Estimates, from a fitted model

Each compound, then its ML-estimated thermal conductivity [W/(m K)]
Li$_{0.69}$InAg$_{0.31}$Se$_2$ [Pna2$_1$], 1.37
Y0.15Nd0.85Cu0.4Te2, 0.75
AgGa$_5$S$_8$, 1.92
As2Cu2Zn, 15.9
KI3Cl4, 0.61
Zr$_{0.89}$Ti$_{0.11}$CoSb, 11.7
Ca$_6$O$_8$Sn, 5.3
Ba$_{0.42}$Sr$_{0.58}$F$_2$, 3.48
CuIr$_{1.67}$La$_{0.33}$S$_4$, 3.01
Al$_{0.172}$MoN$_{0.688}$ [Fm-3m], 14.1
CuSbSeO [P4/nmm], 1.15
Ga$_5$PtSc, 29.7
neodymium aluminum garnet (Al$_5$Nd$_3$O$_{12}$), 8.9
As$_{0.12}$Bi$_{1.88}$Nb$_2$O$_9$Sr, 1.25
EuKP, 1.85
Cl$_5$MnNa$_3$, 1.33
Zn$_{0.6}$Be$_{0.4}$Se, 5.9
Tm$_{1.8}$Fe$_{0.2}$O$_3$, 4.29
Zr$_{0.83}$Y$_{0.17}$O$_{1.926}$, 2.07
Sr16ZnAs10H4, 1.44
Ni$_{0.06}$Ti$_{0.94}$O$_{1.92}$, 4.87
Bi$_4$Mn$_2$Na$_2$Se$_9$, 0.82
Li0.6K0.4F, 4.34
Cl$_2$OPdTm, 1.75